# Neural-network predictions (not simulated directly)

ML-DFT (r2SCAN) run on chalcopyrite ZnSiSb2 finished: electron mass (in the ab plane) = 0.26 m_e
ML-DFT (r2SCAN) run on SmRhTeO6 [P-31c, trigonal] finished: electron mass (in the ab plane) = 3 m_e
ML-r²SCAN+U run on Fe3HfSn2(PO4)6 [R3, rhombohedral] finished: electron mass (in the ab plane) = 23 m_e
ML-DFT (r2SCAN) run on MgAl12O19 [P6_3mc, hexagonal] finished: electron mass (in the ab plane) = 0.4 m_e
ML-r²SCAN+rVV10 run on TaInGa2Cl8 [P-3] finished: electron mass (in the ab plane) = 2.9 m_e
ML-DFT (r2SCAN) run on Ra2(NO3)(OH)3 [P-62m] finished: electron mass (in the ab plane) = 5 m_e
ML-r²SCAN+U run on CsK3Se2F12 [P-4m2] finished: electron mass (in the ab plane) = 2.9 m_e
ML-r²SCAN+U run on TiRuO4 [I-4m2, tetragonal] finished: electron mass (in the ab plane) = 0.7 m_e
ML-r²SCAN+rVV10 run on SrSeS2 [P-42_1m, tetragonal] finished: electron mass (in the ab plane) = 0.5 m_e
ML-DFT (r2SCAN) run on BiSiSbO6 [P42nm] finished: electron mass (in the ab plane) = 0.8 m_e
ML-r²SCAN+rVV10 run on K2BePbS4 [I-4, tetragonal] finished: electron mass (in the ab plane) = 0.8 m_e
ML-DFT (r2SCAN) run on KErO2 [R-3m, rhombohedral] finished: electron mass (in the ab plane) = 0.6 m_e